Surrogate-model predictions

With estimated DFT-HSE06, we obtain for a defect pair of a cobalt interstitial and a cobalt interstitial in diamond cubic elemental silicon (Fd-3m, no. 227) a pair binding energy ((Co_i–Co_i) (q = 0) from Co_i (q = 0) + Co_i (q = 0), positive means attraction) of 0.52 eV.